Approximate values: calculated results with some random noise added.

Method: approximate HSE06; property: binding energy (positive if they attract) (between neutral defects); structure: Sn_Ga-Sn_Ga in monoclinic indium gallium zinc oxide (#10, ordered alloy structure); value: -0.88 eV.
Our approximate HSE06 estimate of the binding energy (positive if they attract) (between neutral defects) for F_i-F_O in quartz (silicon dioxide) (#154) (remark: the host may rearrange around F_O(0); F_i can rearrange into a lower defect) is 6.5 eV.
Going by approximate HSE06, the binding energy (positive if they attract) (between neutral defects) for V_P-Mg_In in ZB indium(III) phosphide should be 1.89 eV.
We consider F on O's site next to Nb on Ti's site in rutile TiO2 (P42/mnm) (remark: sensitive to the host's soft mode), for which the approximate HSE06 binding energy (positive if they attract) (between neutral defects) is about -0.3 eV.
For V_C-As_Si in 4H-carborundum, the binding energy (positive if they attract) (between neutral defects) expected from approximate HSE06 is about 3.16 eV.
The approximate HSE06 result for the binding energy (positive if they attract) (between neutral defects) of Li_i-Be_Ga in beta-gallia is about 3.4 eV.
Within approximate HSE06, the binding energy (positive if they attract) (between neutral defects) for O_i-H_i in bixbyite indium sesquioxide (#206) comes to about 0.2 eV.
